A machine-learned model estimated all of the following values to approximate the stated functional; they are not calculations or measurements. Some random noise has been added.

Modelling one Mo atom in an interstitial position bound to a complex of one vacancy and three Mg on adjoining lattice sites in Ge (Fd-3m) with estimated HSE06, one finds that the interstitial trapping energy (energy before capture minus energy after, neutral charge states throughout) is 2.75 eV.
Within the estimated HSE06 approximation, the defect-defect binding energy for an extra Pt atom between lattice sites and the Au_Ge substitutional defect side by side in SiGe (F-43m) (remark: all defects neutral) takes the value 1.47 eV.
Result for Ge (Fd-3m) containing interstitial S attached to the vacancy-dopant cluster Se4V, estimated HSE06 level, interstitial trapping energy (energy before capture minus energy after, neutral charge states throughout): 1.5 eV.
Within the estimated HSE06 approximation, the neutral complex binding energy for an extra Li atom between lattice sites as a nearest neighbour of a single N interstitial in Ge takes the value 1.4 eV.
